Every entry in this file is a machine-learned estimate of what the listed functional would return, not a calculated or measured result. Some random noise has been added.

We consider the Au–vacancy complex (Au_i–V_Te) in ZnTe, for which the surrogate HSE06 binding energy E_b (neutral defects, energy cost of separating the pair) is 3.12 eV.
With surrogate HSE06, the E_b (positive = bound) for neutral defects for Sb on O's site next to interstitial Cu in rutile GeO2 (P42/mnm) is 1.0 eV.
The surrogate HSE06 prediction for the binding energy (positive if they attract) (between neutral defects) of the Bi-Bi pair (Bi<sub>N</sub>–Bi<sub>O</sub>) in Si<sub>2</sub>N<sub>2</sub>O (disilicon dinitride oxide) (Cmc2<sub>1</sub>) is 0.9 eV.
For the pair binding energy for neutral pair from neutral constituents (energy released on pairing) for the P_As-V_In associate in CuAu-I ordered In₀.₅Ga₀.₅As (P-4m2, tetragonal, an ordered alloy), the surrogate HSE06 value is -0.2 eV.
Entry for the nearest-neighbour pair of the Se monovacancy and an added N atom on top of the layer in MoSe2 monolayer: surrogate HSE06 binding energy (neutral pair relative to its separate neutral parts, positive if bound) = 4.1 eV.
If surrogate HSE06 is used for substitutional P on the Si site next to substitutional Cd on the Si site (P_Si–Cd_Si) in beta-Si3N4, the resulting binding energy (neutral pair from neutral constituents, positive = bound) is 5.02 eV.
